formula	space group	functional	maximum theoretical PV efficiency for a 0.5-micrometer-thick absorber (direct absorption only) [%]
monoclinic MoCrGa2O6	C2/c	ML-r2SCAN+U shifted to the HSE06 gap	2
rhombohedral YHCl2	R3m	ML-r2SCAN+rVV10 shifted to the HSE06 gap	0
orthorhombic SrTeS3	Pnma	ML-r2SCAN+rVV10 shifted to the HSE06 gap	8
Li2MoCl6	R-3	ML-r2SCAN+U+rVV10 shifted to the HSE06 gap	21
triclinic C15H10BrFO2S	P-1	ML-r2SCAN+rVV10 shifted to the HSE06 gap	1
cubic AgAuSi4S8	F-43m	ML-r2SCAN shifted to the HSE06 gap	16
Ba2Mg12Si7	P-3	ML-r2SCAN shifted to the HSE06 gap	6
Na2PbCaF6	R3	ML-r2SCAN shifted to the HSE06 gap	0
monoclinic C8H10O8P2Pu	P21/c	ML-r2SCAN+rVV10 shifted to the HSE06 gap	6
Ge12H30N8O6Pt	P-1	ML-r2SCAN+rVV10 shifted to the HSE06 gap	0
monoclinic Hg5RbCl11	C2/m	ML-r2SCAN+rVV10 shifted to the HSE06 gap	0
cubic Ga2HgF6	Fd-3m	ML-r2SCAN shifted to the HSE06 gap	0
rhombohedral PaRbN2	R-3m	ML-r2SCAN shifted to the HSE06 gap	2
cubic Au2Mn2O7	Fd-3m	ML-r2SCAN shifted to the HSE06 gap	19
orthorhombic ordered CuSi0.5SnGe0.5AgS4	Pmm2	ML-r2SCAN shifted to the HSE06 gap	19
orthorhombic Y4N2S3	Pnnm	ML-r2SCAN shifted to the HSE06 gap	5
rhombohedral RhH6Cl2	R3c	ML-r2SCAN+rVV10 shifted to the HSE06 gap	9
monoclinic HgTlSeF6	Cm	ML-r2SCAN shifted to the HSE06 gap + SOC	1
KB6C	Amm2	ML-r2SCAN shifted to the HSE06 gap	11
Ba2CaSb2	Ibam	ML-r2SCAN+rVV10 shifted to the HSE06 gap	28
orthorhombic ordered K0.5Rb1.5CuSe	Cmcm	ML-r2SCAN+rVV10 shifted to the HSE06 gap	9
monoclinic Zn2YbCaP28	Pc	ML-r2SCAN shifted to the HSE06 gap	26
monoclinic C4H4O4N2	P21/c	ML-r2SCAN shifted to the HSE06 gap	4
orthorhombic CrMgYS4	Imma	ML-r2SCAN shifted to the HSE06 gap	7